Estimates from a network trained on simulations (not simulated directly)

When Zr2MnAs2Pd [P-31m] is calculated with ML-HSE06 hybrid DFT, the predicted energy band gap is 0.00 eV.
We ran ML-HSE06 hybrid DFT on B1 Lu2 O5 [Cmcm, no. 63] and found that its predicted energy band gap is 0.96 eV.
We ran ML-HSE06 hybrid DFT on TaMnIrGa [F-43m] and found that its predicted energy band gap is 0.94 eV.
When Bi6 O8 Se1 [R-3, no. 148] is calculated with ML-HSE06 hybrid DFT, the predicted energy band gap is 2.79 eV.
When Pt8Cd4FeSn3Se12S4 [Cm] is calculated with ML-HSE06 hybrid DFT, the predicted energy band gap is 0.37 eV.
We ran ML-HSE06 hybrid DFT on KLi2AsSe4 [I-42m] and found that its predicted energy band gap is 1.85 eV.
We ran ML-HSE06 hybrid DFT on Ca1 Cr2 In1 O8 [I-4m2, no. 119] and found that its predicted energy band gap is 1.43 eV.
When Cs4Cu2Ge8Bi2O23 [Pc] is calculated with ML-HSE06 hybrid DFT, the predicted energy band gap is 4.15 eV.
When PtSiO4 [R-3m] is calculated with ML-GW (G0W0@r²SCAN), the predicted energy band gap is 4.37 eV.
We ran ML-HSE06 hybrid DFT on P3 Pd3 S14 V10 Y12 [P2/m, no. 10] and found that its predicted energy band gap is 0.00 eV.
When Ca4Ag2S5 [C2/m] is calculated with ML-HSE06 hybrid DFT, the predicted energy band gap is 2.61 eV.
When K3 Na1 O6 Si2 [C2/m, no. 12] is calculated with ML-HSE06 hybrid DFT, the predicted energy band gap is 5.75 eV.